Estimates for ideal, clean interfaces

crystal, functional, remark, separation work [J m-2]
cubic NbC(100)/cubic TiW(100) [bcc (100)] interface, ML-estimated r2SCAN+rVV10, -, 5.1
L12 ThRh₃(110)/tetragonal Mo₅Si₃(110) interface, ML-estimated r2SCAN+rVV10, -, 4.86
P4/mbm YB4(001) on R-3c GaF3(01-12), ML-estimated r2SCAN+rVV10, this method failed a lab check: work of separation, 3.05
cubic ZrRu(100)/cubic NaBr(110) interface, ML-estimated r2SCAN+rVV10, this method failed a lab check: work of separation, 0.84